Estimates for ideal, clean interfaces

{"compound": "Im-3m Ta(100) on P4/mmm BaNb4O6(001)", "method": "surrogate r2SCAN+rVV10", "work of separation [J m⁻²]": 2.4}
{"compound": "Fm-3m Ag (100) deposited on Pm-3m ScPt₃ (111)", "method": "surrogate r2SCAN+rVV10", "work of separation [J m⁻²]": 2.8}
{"compound": "β-NaFeO2-type LiGaO₂ (010) covered by Sc (0001)", "method": "surrogate r2SCAN+rVV10", "remark": "this method failed a lab check: a work of adhesion's change between two substrates", "work of separation [J m⁻²]": 3.6}
{"compound": "P4/mbm Nb₃B₂ (100) deposited on P6₃/mmc Ta₂AlC (0001)", "method": "surrogate r2SCAN+rVV10", "work of separation [J m⁻²]": 5.2}
{"compound": "Fm-3m ScS(100) on Cmcm NaAlF4(010)", "method": "surrogate r2SCAN+rVV10", "remark": "this method failed a lab check: work of separation", "work of separation [J m⁻²]": 0.3}
{"compound": "P4₁32 Mo₃Al₂C (100) deposited on Cmcm TiSi₂ (010)", "method": "surrogate r2SCAN+rVV10", "work of separation [J m⁻²]": 4.1}
{"compound": "Pm-3m LaPb3(100) on Fd-3m C(110)", "method": "surrogate r2SCAN+rVV10", "remark": "this method failed a lab check: work of separation", "work of separation [J m⁻²]": 2.9}
{"compound": "Pbcn V₂C (010) deposited on Cmcm ScGe (010)", "method": "surrogate r2SCAN+rVV10", "work of separation [J m⁻²]": 3}
{"compound": "Cmcm YGe₃ (010) deposited on Fm-3m CaSe (100)", "method": "surrogate r2SCAN+rVV10", "remark": "this method failed a lab check: work of separation", "work of separation [J m⁻²]": 0.7}
{"compound": "R-3m NaRhO₂ (10-14) deposited on Fm-3m NaI (100)", "method": "surrogate r2SCAN+rVV10", "work of separation [J m⁻²]": 0.4}
{"compound": "I4₁/amd Mo₂N (001) deposited on P6₃/mmc Lu (10-10)", "method": "surrogate r2SCAN+rVV10", "work of separation [J m⁻²]": 3.6}
{"compound": "rock salt-type BaO (110) covered by Mo (110)", "method": "surrogate r2SCAN+rVV10", "remark": "this method failed a lab check: a work of adhesion's change between two substrates", "work of separation [J m⁻²]": 1.5}